Machine-learning estimates for possibly hypothetical materials (not first-principles results):

formula & symmetry & theory & electronic permittivity \\
\hline
RbInTe & P63mc & ML-HSE06 & 6.84 \\